Properties predicted by machine learning for materials that may not exist (not first-principles results):

Task: estimate the ML-r2SCAN+rVV10 with HSE06 band edges result for I-42d CdSnAs2(110) grown on P63/mmc Na3P(0001), fit 2.
Answer: valence band offset ΔEv (positive if lower in Na3P) 0.10 eV

Q: What does ML-r2SCAN+rVV10 with HSE06 band edges give for P-3m1 CaZn2P2(0001) grown on Pm-3m SrTiO3(110)?
A: The valence band offset ΔEv (positive if lower in SrTiO3) is 3.01 eV.

Task: estimate the ML-r2SCAN+rVV10 with HSE06 band edges result for Fm-3m PbS(100) grown on P213 ZrOS(110).
Answer: valence band offset ΔEv (positive if lower in ZrOS) 1.74 eV

Task: estimate the ML-r2SCAN+rVV10 with HSE06 band edges result for Pnnm CaCl2(100) grown on P4mm BaTiO3(100).
Answer: valence band offset ΔEv (positive if lower in BaTiO3) -0.14 eV

Q: What does ML-r2SCAN+rVV10 with HSE06 band edges give for R-3m MgCN2(01-12) grown on P42/mnm MgSb2O6(100)?
A: The valence band offset ΔEv (positive if lower in MgSb2O6) is 1.97 eV.

Q: What does ML-r2SCAN+rVV10 with HSE06 band edges give for Fd-3m C(111) grown on C2/c BiO2(001)?
A: The valence band offset ΔEv (positive if lower in BiO2) is 0.36 eV.

Q: What does ML-r2SCAN+rVV10 with HSE06 band edges give for Pn-3m Ag2O(100) grown on R-3 In6WO12(0001)?
A: The valence band offset ΔEv (positive if lower in In6WO12) is 1.69 eV.

Q: What does ML-r2SCAN+rVV10 with HSE06 band edges give for P42/nmc ZrO2(100) on F-43m ErNiSb(110), fit 2 (remark: 4f levels left out)?
A: The valence band offset ΔEv (positive if lower in ErNiSb) is -4.49 eV.

Q: What does ML-r2SCAN+rVV10 with HSE06 band edges give for I4/mmm KAgO(110) grown on Fd-3m Ge(100)?
A: The valence band offset ΔEv (positive if lower in Ge) is -2.43 eV.

Q: What does ML-r2SCAN+rVV10 with HSE06 band edges give for C2/m ZnV2O6(10-1) grown on Fm-3m Rb2Se(110)?
A: The valence band offset ΔEv (positive if lower in Rb2Se) is -2.46 eV.

Task: estimate the ML-r2SCAN+rVV10 with HSE06 band edges result for Fd-3m La2Hf2O7(110) grown on I4/mmm BaO2(001).
Answer: valence band offset ΔEv (positive if lower in BaO2) -0.86 eV

Q: What does ML-r2SCAN+rVV10 with HSE06 band edges give for Fm-3m CsF(110) grown on Pbca PdS2(001)?
A: The valence band offset ΔEv (positive if lower in PdS2) is -2.02 eV.

Q: What does ML-r2SCAN+rVV10 with HSE06 band edges give for C2/c Li3TaO4(001) grown on P42/mnm MgF2(101), fit 3?
A: The valence band offset ΔEv (positive if lower in MgF2) is 2.34 eV.

Q: What does ML-r2SCAN+rVV10 with HSE06 band edges give for P-3m1 Ge2Sb2Te5(0001) grown on I222 Ag2BaSnS4(100)?
A: The valence band offset ΔEv (positive if lower in Ag2BaSnS4) is 0.45 eV.

Q: What does ML-r2SCAN+rVV10 with HSE06 band edges give for P42/mnm MnF2(100) on P41212 SiO2(001)?
A: The valence band offset ΔEv (positive if lower in SiO2) is 2.20 eV.

Q: What does ML-r2SCAN+rVV10 with HSE06 band edges give for I4/mmm Ca4P2O(001) grown on Pnma LaGaO3(100)?
A: The valence band offset ΔEv (positive if lower in LaGaO3) is 3.41 eV.

Q: What does ML-r2SCAN+rVV10 with HSE06 band edges give for P-4m2 Si3Ge(112) [diamond structure (110)] on I-42m Cu2HgSiTe4(001)?
A: The valence band offset ΔEv (positive if lower in Cu2HgSiTe4) is 0.01 eV.

Task: estimate the ML-r2SCAN+rVV10 with HSE06 band edges result for C2/c Li3TaO4(001) on Fm-3m PbF2(110).
Answer: valence band offset ΔEv (positive if lower in PbF2) 0.26 eV

Task: estimate the ML-r2SCAN+rVV10 with HSE06 band edges result for Pbca PdSe2(001) grown on P-4m2 AlInAs2(100) [zincblende (110)].
Answer: valence band offset ΔEv (positive if lower in AlInAs2) 0.33 eV

Q: What does ML-r2SCAN+rVV10 with HSE06 band edges give for P-4m2 AlInAs2(112) [zincblende (110)] grown on P-1 Te3SeO8(001)?
A: The valence band offset ΔEv (positive if lower in Te3SeO8) is 2.39 eV.

Q: What does ML-r2SCAN+rVV10 with HSE06 band edges give for F-43m CdS(100) grown on P-3m1 ZrS2(0001)?
A: The valence band offset ΔEv (positive if lower in ZrS2) is 0.79 eV.

Task: estimate the ML-r2SCAN+rVV10 with HSE06 band edges result for F-43m SiGe(110) grown on Pbca PtSe2(001).
Answer: valence band offset ΔEv (positive if lower in PtSe2) 0.14 eV

Task: estimate the ML-r2SCAN+rVV10 with HSE06 band edges result for P41212 SiO2(001) on Pnma Sr2Si(010).
Answer: valence band offset ΔEv (positive if lower in Sr2Si) -5.25 eV

Q: What does ML-r2SCAN+rVV10 with HSE06 band edges give for Fd-3m Si(110) grown on P21/m Bi2In4S9(001), fit 2?
A: The valence band offset ΔEv (positive if lower in Bi2In4S9) is 1.35 eV.